Estimated by a model fitted to DFT

* bulk 2H-MoS2, Ag_Mo substitution next to I substituting for S: ML-HSE06 defect-pair binding energy for Ag_Mo(-1) + I_S(+1) → Ag_Mo–I_S(0) 0.79 eV
* wurtzite AlN, complex of Li at an Al site and a Li atom at an interstitial site: ML-HSE06 defect-pair binding energy for Li_Al(0) + Li_i(+1) → Li_Al–Li_i(+1) 0.85 eV